ML-r²SCAN predicts that As₂Ga₃Ge₃Mg₆Pd₄ (#59) has a wavelength at the reflectance minimum of 530 nm.
ML-r²SCAN predicts that Y4Rh7Ge6 (P2221) has a wavelength at the reflectance minimum of 488 nm.
ML-r²SCAN gives Au₇Ca₂Pd (#115) a wavelength at the reflectance minimum of 490 nm.
ML-r²SCAN predicts that CdOs₂Sc₂Zr (#123) has a wavelength at the reflectance minimum of 443 nm.